crystal	symmetry	functional	atomic volume [Å³/atom]
Ti11Mo5Sb15	I4mm, No. 107	ML-r2SCAN meta-GGA	20
MnCo10Al9	P21/m, No. 11	ML-r2SCAN meta-GGA	11